Machine-learning estimates, not calculations

When Fd-3m C(110) covered by Pm-3m TbHg(100) is calculated with ML-estimated r²SCAN+rVV10 (remark: this method failed a lab check: work of separation), the ideal work of separation (W_sep) is 4.39 J/m2.

We ran ML-estimated r²SCAN+rVV10 on Pm-3m ZrIr3(100) on P4/mmm BaNb7O9(001) and found that its ideal work of separation (W_sep) is 2.03 J/m2.

We ran ML-estimated r²SCAN+rVV10 on Ibam SiS2(100) covered by P63/mmc Ti(10-11) (remark: this method failed a lab check: work of separation) and found that its ideal work of separation (W_sep) is 2.23 J/m2.

When P6222 TaGe2(10-10) covered by P-3m1 PtTe2(0001) is calculated with ML-estimated r²SCAN+rVV10, the ideal work of separation (W_sep) is 1.32 J/m2.

When P63/mmc WSe2(0001) covered by R-3m KLaS2(10-14) is calculated with ML-estimated r²SCAN+rVV10, the ideal work of separation (W_sep) is 0.35 J/m2.

When Imm2 Cu2GeTe3(010) covered by I4/mcm Ni2B(110) is calculated with ML-estimated r²SCAN+rVV10, the ideal work of separation (W_sep) is 2.11 J/m2.

We ran ML-estimated r²SCAN+rVV10 on R-3m NaLuS2(0001) covered by I4/mmm SnF4(001) and found that its ideal work of separation (W_sep) is 0.5 J/m2.

When I4/mmm Sr2TiO4(110) covered by Fm-3m Pt(110) is calculated with ML-estimated r²SCAN+rVV10 (remark: this method failed a lab check: work of separation), the ideal work of separation (W_sep) is 1.47 J/m2.

When Fddd Ag2SeO4(001) covered by Pnnm CuSe2(001) is calculated with ML-estimated r²SCAN+rVV10 (remark: this method failed a lab check: work of separation), the ideal work of separation (W_sep) is 0.7 J/m2.

When R-3 BiI3(0001) covered by Pm-3m ScPt3(100) is calculated with ML-estimated r²SCAN+rVV10 (remark: this method failed a lab check: work of separation), the ideal work of separation (W_sep) is 0.9 J/m2.

We ran ML-estimated r²SCAN+rVV10 on Fm-3m AgCl(110) covered by P21/m ZrSe3(001) and found that its ideal work of separation (W_sep) is 0.58 J/m2.

We ran ML-estimated r²SCAN+rVV10 on I4/mmm Gd2BiO2(001) on Fm-3m CdF2(110) (remark: this method failed a lab check: work of separation) and found that its ideal work of separation (W_sep) is 2.9 J/m2.